Estimated by a model fitted to DFT

Calculations on a single Zr atom replacing La next to Mn occupying one La site in rhombohedral LaAlO3 with surrogate HSE06 (remark: shallow levels aren't counted) yield a (+2/+1) level measured from the valence band maximum of 1.07 eV.
With surrogate HSE06, we obtain for the Fe_Al-N_O pair in α-Al2O3 (remark: shallow levels aren't counted) a thermodynamic +1/0 level above the valence band of 1.47 eV.
With ML-predicted HSE06, we obtain for a complex of a Te_C substitution and an oxygen interstitial in C in Fd-3m (remark: shallow levels aren't counted) a transition level above valence band (0/-1) of 4.47 eV.
Calculations on a complex of an interstitial vanadium atom and Sr-site Nb in antiferrodistortive STO with surrogate DFT-HSE06 (remark: shallow levels aren't counted) yield a (+2/+1) defect level above the top of the valence band of 2.96 eV.
Calculations on Nb at a W site beside Ca substituting for W in 2H-WS2 with ML-predicted HSE06 (remark: shallow levels aren't counted) yield a thermodynamic -1/-2 level above the valence band of 0.82 eV.
With ML-predicted HSE06, we obtain for the nearest-neighbour pair of the C-on-P substitution and Be on the In sublattice in cubic InP in F-43m (remark: shallow levels aren't counted) a +1/-1 thermodynamic level (from VBM) of 0.26 eV.
Calculations on the nearest-neighbour configuration of the P-on-Zn substitution and one Li atom in place of a host Zn atom in ZnTe in F-43m with estimated HSE06 (remark: shallow levels aren't counted) yield a transition level above valence band (0/-2) of 1.54 eV.
Calculations on a complex of a F_i interstitial and a Ni atom at an interstitial site in diamond cubic Si with ML-estimated HSE06 (remark: shallow levels aren't counted) yield an energy of the +1/-1 transition above the valence band top of 0.73 eV.
Calculations on the La-on-Hf substitution paired with Zn occupying one Hf site at nearest-neighbour distance in Hf0.5Zr0.5O2 in hafnia's polar orthorhombic form, with Hf and Zr in alternate (001) planes with ML-predicted HSE06 (remark: shallow levels aren't counted) yield a 0/-1 level, VBM-referenced of 0.94 eV.
With ML-predicted HSE06, we obtain for the Ga_Si-Sc_C complex in 4H-SiC (remark: shallow levels aren't counted) a thermodynamic -1/-2 level above the valence band of 2.68 eV.
With ML-HSE06, we obtain for Ti replacing a W atom paired with a Ti_W substitution in 2H-WSe2 (remark: shallow levels aren't counted) a location of ε(0/-1) above the valence band edge of 0.1 eV.
Calculations on the first-neighbour pair formed by the Mn_i defect and substitutional Nb on the Mg site in MgO in Fm-3m with surrogate HSE06 (remark: shallow levels aren't counted) yield a ε(+1/0) − E_V of 5.09 eV.